ML-r²SCAN+rVV10 with HSE06 band edges gives Te on S's site in SrSn3S4 (Pm) (in the growth that favours it most) (remark: further charges may be stable) an energy of defect formation with the Fermi level at the gap centre of 0.20 eV.
an ML model of the study of a defect (r²SCAN, against HSE06's band edges, with one trapped carrier's self-interaction removed) predicts that Br on Se's site in Se2S (P1) (remark: further charges may be stable) has a defect formation energy at mid-gap under the most favorable growth conditions of 1.48 eV.
an ML model of the study of a defect (r²SCAN+rVV10, against HSE06's band edges) predicts that an In-on-As substitution ($\mathrm{In_{As}}$) in As1 S2 (P2$_1$) (remark: further charges may be stable) has a defect formation energy at mid-gap under the most favorable growth conditions of 1.03 eV.
ML-r²SCAN with HSE06 band edges gives H at an interstitial site ($\mathrm{H_{i}}$) in Ba1 Cr1 O6 Ru1 Sr1 (P$\bar{3}$m1) (in the growth regime where the defect forms most readily) (remark: further charges may be stable) an energy of defect formation with the Fermi level at the gap centre of 0.78 eV.
ML-r²SCAN+rVV10 with HSE06 band edges gives Pd at an interstitial site ($\mathrm{Pd_{i}}$) in S2 Sn1 (P6$_3$mc) (in the growth regime where the defect forms most readily) (remark: further charges may be stable) an energy of defect formation with the Fermi level at the gap centre of 0.55 eV.
ML-r²SCAN with HSE06 band edges gives a La-on-Sr substitution ($\mathrm{La_{Sr}}$) in Ca1 Si1 Sr1 (Pnma) (in the growth regime where the defect forms most readily) (remark: further charges may be stable) an energy of defect formation with the Fermi level at the gap centre of -0.11 eV.
ML-r²SCAN with HSE06 band edges predicts that a missing Ni atom ($\mathrm{v_{Ni}}$) in Ni3 Pa3 Sb4 (I$\bar{4}$3d) (in the growth regime where the defect forms most readily) (remark: further charges may be stable) has an energy of defect formation with the Fermi level at the gap centre of 0.34 eV.
an ML model of the study of a defect (r²SCAN, against HSE06's band edges) predicts that Mg at an interstitial site ($\mathrm{Mg_{i}}$) in ordered CuInSe$_{0.5}$S$_{1.5}$ (C2) (remark: further charges may be stable) has a defect formation energy at mid-gap under the most favorable growth conditions of 2.19 eV.